# Properties predicted by machine learning for real and hypothetical materials (not calculations)

When one magnesium and one lithium atom with their lattice sites swapped in monoclinic Li2Mg3SnS6 (space group C2/m) (charge: 0) is calculated with ML-DFT-r2SCAN, the formation energy of a close antisite pair is 0.30 eV.
We ran ML-DFT-r2SCAN on tetragonal SrWS4 (space group I4_1/a) and found that its high-frequency dielectric constant ε∞ (r2SCAN) is 5.86.
We ran ML-RPBE on the tetragonal TbCu2Si2 (103) surface (space group I4/mmm) and found that its energy of hydrogen adsorption with the revised Perdew–Burke–Ernzerhof (RPBE) functional is -0.19 eV.
When the amorphous Hf0.9Mg0.1O1.38N0.35–Si interface is calculated with ML-r²SCAN with hybrid band edges (remark: a learned potential made the glass; this method failed a lab check), the electron tunneling barrier is 1.22 eV.
We ran ML-r²SCAN+U on trigonal Ba4Ge3P12O40 (space group P3m1) (absolute temperature 300 K) and found that its lattice contribution to thermal conductivity in the isotopically pure limit is 1.37 W m⁻¹ K⁻¹.
When the orthorhombic Cs2LaF5 (100) surface (space group Pnma) is calculated with ML-DFT-r2SCAN, the surface energy per unit area is 0.28 J/m^2.
We ran ML-DFT-r2SCAN on cubic CsF (space group Fm-3m) (remark: without LO-TO splitting) and found that its ω_max(Γ) is 141 cm⁻¹.
When Co61P39 glass is calculated with ML-DFT-r2SCAN (remark: a learned potential made the glass), the mass density ρm is 7.13 g/cm³.
When the monoclinic Sb3S2Se2 (110) surface (space group C2/m) is calculated with ML-r²SCAN+rVV10, the vacuum work function is 4.30 eV.
We ran ML-DFT-r2SCAN on a dilute Sb solute in Cu (space group Fm-3m) and found that its enthalpy of solution from the pure element is 0.85 eV.
When the monoclinic Nd2MgSiO6 (11-2) surface (space group P2_1/c) is calculated with ML-DFT-r2SCAN (remark: 4f levels left out), the VBM depth below vacuum is 6.30 eV.
We ran ML-DFT-r2SCAN on rhombohedral DyCoOTe (space group R-3m) and found that its G-modulus is 34.8 GPa.
When a dilute solid solution of barium in Nb is calculated with ML-DFT-r2SCAN, the enthalpy of solution from the pure element is 4.02 eV.
We ran ML-DFT-r2SCAN on AlPt on amorphous HfSiO4 (remark: a learned potential made the glass) and found that its unrelaxed W_sep is 1.20 J/m^2.
When amorphous Ag29Te67Ge4 is calculated with ML-r²SCAN+rVV10 (remark: a learned potential made the glass), the Young's modulus (Y) is 32.0 GPa.
When tetragonal AgIn5Se4S4 (space group P-42m) is calculated with ML-DFT-r2SCAN, the high-frequency dielectric constant ε∞ (r2SCAN) is 6.62.
We ran ML-DFT-HSE06 on monoclinic Cr2VO3(PO4) (space group Cm) and found that its electronic part of the relative permittivity (εel) is 4.21.
When tetragonal La3Mg2Al (space group P4_2/nnm) is calculated with ML-DFT-r2SCAN, the ρ(300 K) is 84 μΩ-cm.
We ran an ML model of a dielectric-dependent hybrid + SOC on the Ca0.5Sr0.5SnO3–KTaO3 heterointerface grown on BaSnO3(001) (remark: this method failed a lab check) and found that its valence band offset of Sr0.5Ca0.5SnO3 with respect to KTaO3 is -0.58 eV.
We ran ML-HSE06 + SOC on In0.4375Ga0.5625As/In0.125Al0.125Ga0.75As0.9375Sb0.0625 on AlP(001) (remark: this method failed a lab check) and found that its valence band offset of In0.4375Ga0.5625As with respect to In0.125Al0.125Ga0.75As0.9375Sb0.0625 is 0.05 eV.
When amorphous Al0.74Si0.13Hf0.07Ti0.06O1.63 is calculated with ML-r²SCAN+rVV10 (remark: a learned potential made the glass), the Young's modulus (Y) is 144 GPa.
We ran ML-r²SCAN+rVV10 on triclinic NiIn2Te4 (space group P1) and found that its G-modulus is 15.0 GPa.
We ran ML-r²SCAN+rVV10 on amorphous Ge42Se29Si29 (remark: a learned potential made the glass) and found that its formation energy per atom is -0.01 eV/atom.
When SrCuH3 (space group Cmc21) is calculated with ML-DFT-HSE06, the predicted electronic band gap is 2.35 eV.